Surrogate-model predictions

half-Heusler TmNiSb (110) on top of monoclinic As2Se3 (010) | ML-r2SCAN+rVV10 | separation work 1.3 J/m²
R-3m Sb(0001) on F-43m GaP(111)A | ML-r2SCAN+rVV10 (remark: this method failed a lab check: work of separation) | separation work 0.9 J/m²